Estimates, from a fitted model

Columns: ML-estimated thermal conductivity [W/(m K)]; ML-estimated Debye temperature [K]; ML-estimated formation enthalpy [eV per atom]; ML-estimated melting point [K]
VPRu: 9.9 482 -0.75 1931
Cd0.04Mn0.96Te (No. 216): 2.83 174 -0.53 1321
TbAu8Si3: 14.9 178 -0.30 1226
Na9InTe6 (No. 140): 0.95 180 -0.97 1062
Cd2Si: 7.4 273 0.02 854
Nb2Pt3O8: 5.6 338 -1.65 1508
Sc4TiFeS9: 1.79 382 -1.79 1610
Ba3LuBi3O9: 1.10 247 -2.35 1517
CuBr0.24Sn1.76S4: 1.39 266 -0.52 1048
Nb2.76Ge1.24: 17.6 414 -0.44 2382
As4Na2SiZn3: 2.03 268 -0.41 1230
Ga2BiSb: 7.5 224 -0.13 748
InLiP2Rb2: 1.51 245 -0.62 1046
ZnAl3SiAs5: 12.4 361 -0.45 1602
LaY2As2: 6.5 256 -1.43 2152
Ag3Cl5Br2: 0.390 137 -0.44 441